These calculated values have been blurred a little, so none is exact.

Within approximate DFT (r2SCAN), the double acceptor level (2−/1−) above E_v for a substitutional carbon impurity at the nitrogen site next to a substitutional calcium impurity at the gallium site in wurtzite GaN comes to about 2.3 eV.
Result for Cu as an interstitial at the interface of Al0.25Ga0.75As on GaAs(001) (0.78×10¹⁴ per cm²), approximate DFT (r2SCAN) level, impurity segregation energy (interface minus bulk Al0.25Ga0.75As): about 0.01 eV.
Next is strontium in ruthenium at 400 K, where approximate DFT (r2SCAN) puts the GB segregation energy at the energetically preferred site at about -3.02 eV.
The approximate hybrid DFT (HSE06) number for the complex binding energy (neutral defects, positive = bound) of a substitutional copper impurity at the gallium site next to a substitutional oxygen impurity at the arsenic site in ZB GaAs is about 1.60 eV.
The entry for a Σ13(510) grain boundary in W with S at both interstitial site 3 and the tight substitutional site, in a 2-fold supercell records the approximate r²SCAN (VASP, on a learned potential's structure, cutoff ev: 450, mesh ang: 32, semicore: True) grain boundary segregation energy per defect as -1.95 eV.
Approximate DFT (r2SCAN) puts the relative energy of the most stable configuration found at 4.63 Å separation (q = -4, closest pair set to zero) for a substitutional carbon impurity at the oxygen site next to a substitutional magnesium impurity at the zirconium site in baddeleyite (ZrO2) at -0.50 eV.
